AuTe2O5 [C2/c] was studied in ML-r2SCAN+rVV10, where its modulus of rigidity (G) equals 21.2 GPa.
amorphous Si–Sb–Se (39 at.% Si, 8 at.% Sb and 53 at.% Se) was studied in ML-r2SCAN+D3 (remark: a learned potential made the glass), where its E<sub>form</sub> equals -0.25 eV per atom.
TlRaBiTeO6 [F-43m] was studied in ML-r²SCAN, where its conduction-band effective mass equals 0.32 m_0.
the PbSnO<sub>3</sub>/PbTi<sub>x</sub>Ge<sub>1−x</sub>O<sub>3</sub> (x = 0.25) heterojunction on La<sub>0.5</sub>Bi<sub>0.5</sub>In<sub>0.5</sub>Y<sub>0.5</sub>O<sub>3</sub>(001) was studied in an ML model of a dielectric-dependent hybrid+SOC (remark: this method failed a lab check), where its valence band discontinuity ΔE<sub>v</sub> (positive if higher in PbSnO<sub>3</sub>) equals -0.33 eV.
amorphous Ta–B–H (49 at.% Ta, 38 at.% B and 13 at.% H, mass density 2.191 g cm⁻³) was studied in ML-r2SCAN+rVV10 (remark: a learned potential made the glass), where its E-modulus equals 267 GPa.
amorphous Mo67B19Al14 oxide was studied in ML-r2SCAN+rVV10 (remark: a learned potential made the glass), where its E<sub>form</sub> equals -2.40 eV per atom.
Within ML-r2SCAN+U, O<sub>4</sub>Pb<sub>3</sub>Ti [#12] is found to have a predicted bandgap of 0.00 eV.
Within ML-r2SCAN on a learned potential's paths, Pd vacancy (V<sub>Pd</sub>) diffusion in La<sub>2</sub>Pd<sub>15</sub>Y<sub>2</sub> [#166] (path: the easiest) is found to have a diffusion barrier of 1.06 eV.
an amorphous SiO<sub>2</sub>/HfO<sub>2</sub> gate stack with 10.9×10¹⁴ cations/cm² in its 50% Dy–50% Zr oxide dipole layer was studied in ML-r²SCAN (remark: a learned potential made the glass; this method failed a lab check; the HfO2 is largely crystalline), where its ΔV<sub>T</sub> equals -0.233 V.
LaP<sub>5</sub>Pd<sub>2</sub> [#71] was studied in ML-r²SCAN, where its Drude plasma energy ħΩ_p equals 3.04 eV.
Within ML-r²SCAN, a neutral O vacancy (V<sub>O</sub>) in cobalt aluminum oxide spinel (at the O-rich extreme) is found to have a formation energy of 6.47 eV.
Within ML-r²SCAN, the (112) surface of Co<sub>3</sub>Hf<sub>2</sub>Zn [#99] is found to have a specific surface energy of 2.30 J/m^2.
FI<sub>2</sub>O<sub>5</sub>Sc<sub>2</sub>SnTa [#2] was studied in ML-r2SCAN+rVV10, where its conduction-band effective mass equals 1.37 m_0.
Within ML-r²SCAN, Ba<sub>2</sub>Ga<sub>4</sub>Pd<sub>5</sub> [#69] is found to have a Drude plasma energy ħΩ_p of 3.27 eV.
Within ML-r2SCAN+rVV10, a film of Cu<sub>3</sub>Au(111) on Hf-terminated SrHfO<sub>3</sub>(101) (orthorhombic perovskite structure) (remark: this method failed a lab check) is found to have a work of separation W<sub>sep</sub> of 1.21 J/m^2.
Within ML-r2SCAN with HSE06 band edges, Hf<sub>2</sub>Cu on a GaN(10-10) substrate (remark: this method failed a lab check) is found to have a Schottky barrier height for electrons of 0.62 eV.
K3Ag4F12 [Im-3] was studied in ML-r²SCAN, where its predicted bandgap equals 0.00 eV.
Within ML-r²SCAN, a neutral Mo vacancy (V<sub>Mo</sub>) in AsMnMo [#216] (at the Mo-rich extreme) is found to have a formation energy of 0.82 eV.
ordered K<sub>0.5</sub>Li<sub>0.5</sub>FrS<sub>2</sub> [#121] was studied in ML-r²SCAN, where its modulus of rigidity (G) equals 8.4 GPa.
Ba3Cu2O5 [Immm] was studied in ML-HSE06, where its high-frequency dielectric constant equals 4.85.
La2VZnNi4P5 [P-3m1] was studied in ML-r²SCAN, where its B<sub>0</sub> equals 126 GPa.
Within ML-r²SCAN, MnO<sub>14</sub>Ru<sub>3</sub>Tl<sub>4</sub> [#166] is found to have a modulus of rigidity (G) of 85 GPa.
An Ag vacancy (V<sub>Ag</sub>) in Ag<sub>2</sub>CdSe<sub>4</sub>Si [#82] was studied in ML-r2SCAN with HSE06 band edges (remark: further charges may be stable), where its (0/-) CTL above the VBM equals 0.07 eV.
amorphous Si<sub>0.6</sub>Ti<sub>0.29</sub>Ta<sub>0.11</sub>O<sub>x</sub> was studied in ML-r²SCAN (remark: a learned potential made the glass), where its E<sub>form</sub> equals -2.94 eV per atom.